Estimates, from a fitted model

Columns: ML-estimated ΔH_f [eV per atom]; ML-estimated thermal conductivity [W/m·K]; ML-estimated highest optical mode frequency [wavenumbers]
Ga2Ni -0.34 73 230
Nb3Ge0.7Sn0.3 -0.26 11 220
OsRb2Cl6 (Fm-3m, No. 225) -1.45 0.8 350
NbOBr3 -1.53 0.9 760
V2KBrO8 -1.56 1.4 950
In2Al3Br9Cl6 -1.40 0.66 500
ZnNa2GeS4 (I-4, No. 82) -1.01 2.0 410
ScLiAs2H4O9 -1.83 2.0 2100
Ti3C2 (C2/m, No. 12) -0.91 31 700
C8Cl 0.07 34 1800
P6H4O4 -0.78 4.1 2300
Cr2InCl9 -1.37 1.3 390
YKO2 -3.09 6.6 470
Li9Yb21Si2Ru2 -0.23 1.1 270
MgTl3Se2 -0.59 0.61 210
FeZr -0.19 46 220